Estimates from a network trained on simulations (not simulated directly).

When CaCd2O3 (Cmc21, #36) is calculated with ML-r2SCAN, the electron effective mass along the c axis is 0.25 m_e.
When I4/mcm SrS2(100) on Fd-3m Si(111) is calculated with ML-r2SCAN+rVV10, the shortest distance across the interface is 2.2 angstrom.